Surrogate-model predictions

Calculations on cubic Fe(110)/cubic BeS(111)A with estimated r2SCAN+rVV10 (remark: this method failed a lab check: work of separation) yield a work of separation of 1.49 J/m².
Calculations on cubic HoRh(110)/cubic RuAl(110) with estimated r2SCAN+rVV10 yield a work of separation of 3.56 J/m².